Surrogate-model predictions for known or invented materials

ML-r²SCAN+rVV10 predicts that the cubic ZrRu(100)/rhombohedral SnSb2Te4(0001) interface (remark: this method failed a lab check) has a work of separation of 2.59 J/m². ML-r2SCAN meta-GGA predicts that LaLu3Tl4C8O24 (P2/c, no. 13) (remark: without LO-TO splitting) has a highest zone-center phonon frequency of 1590 cm-1. ML-r²SCAN+rVV10 with HSE06 band edges predicts that Pm-3m TmIn3(111) on R-3m Sr3P2O8(0001) (remark: this method failed a lab check; 4f levels left out) has an electron barrier of 3.33 eV. an ML model of a learned potential predicts that melt-quenched amorphous (La2O3)0.331(SiO2)0.621(Y2O3)0.048 has a density of 4.69 g/cm³. ML-r²SCAN+rVV10 with HSE06 band edges predicts that monolayer PtS2 on Au(100) (remark: this method failed a lab check) has an electron barrier of 0.91 eV. ML-r²SCAN with hybrid band edges predicts that amorphous Zr0.7Sr0.3O1.7 on InGaAs2 (remark: a learned potential made the glass; this method failed a lab check) has an electron barrier of 2.64 eV. ML-r²SCAN+rVV10 gives melt-quenched amorphous (Y2O3)0.533(La2O3)0.107(HfO2)0.197(ZrO2)0.164 (remark: a learned potential made the glass) a density of 5.84 g/cm³. ML-HSE06 with spin–orbit coupling gives the junction between Ge and In0.5625Al0.4375As0.5P0.1875Sb0.3125 on a (001) ZnTe substrate (remark: this method failed a lab check) a hole barrier from the first layer into the second of 0.70 eV. ML-r²SCAN+rVV10 predicts that Ca5Au2Sb (I4/mcm, no. 140) has a shear modulus of 20.0 GPa. ML-r²SCAN and HSE06 gives Gd3ZnAlTe7 (P2, no. 3) an electronic permittivity of 8.5. ML-r2SCAN meta-GGA predicts that AlIn7Cu8Ge8Se32 (Amm2, no. 38) (remark: without LO-TO splitting) has a highest zone-center phonon frequency of 323 cm-1. ML-r2SCAN meta-GGA predicts that MoHfFe4 (P-3m1, no. 164) has a plasma frequency of 2.62 eV. ML-r²SCAN with HSE06's shift predicts that amorphous Ge60S16Ti15Al9 oxide (remark: a learned potential made the glass; this method failed a lab check) has an estimated Tauc gap of 4.75 eV. ML-r2SCAN meta-GGA gives the (001) surface of Cr3Al2B2 (Cmmm, no. 65) a work function of 4.08 eV. ML-r2SCAN meta-GGA predicts that ZnP4O11 (P2_1/c, no. 14) has a hole mass of 9.4 m_e. ML-r²SCAN+rVV10 gives MgZn4Se5 (P3m1, no. 156) (remark: without LO-TO splitting) a highest zone-center phonon frequency of 337 cm-1. ML-r2SCAN meta-GGA predicts that HfNb5Cr6 (P4/mmm, no. 123) has a phonon-limited resistivity at 300 K of 24.0 μΩ cm. ML-r2SCAN meta-GGA gives crystalline W3IrN4 deposited on a-HfO2, with 2 interfacial O atoms per nm² (remark: a learned potential made the glass; this method failed a lab check) an effective work function of 5.08 eV. ML-r²SCAN+rVV10 with HSE06 band edges predicts that an As-on-Sc antisite in Sc2AsP (P-4m2, no. 115) (in the growth that favours it most) (remark: further charges may be stable) has a formation energy with Fermi level in mid gap of 2.07 eV. ML-r2SCAN meta-GGA gives Pt3Sn on Si(111), with segregated Al an interface energy of -1.14 J/m². ML-r2SCAN meta-GGA predicts that MgZnCdP2O8 (P2_1, no. 4) (at 300 K) has an isotopically pure lattice thermal conductivity of 1.78 W/(m K). ML-HSE06 with spin–orbit coupling predicts that the junction between MgS and AlPSb (Sb content 12.5%) on a (110) GaAs substrate (remark: this method failed a lab check) has a hole barrier from the first layer into the second of -2.24 eV. ML-r²SCAN+rVV10 gives Rb6STe2 (Immm) a shear modulus of 5.7 GPa. ML-r²SCAN+rVV10 gives the (321) surface of K2ZnTe2 (Ibam) (from the bulk band edges) an ionization energy of 4.19 eV.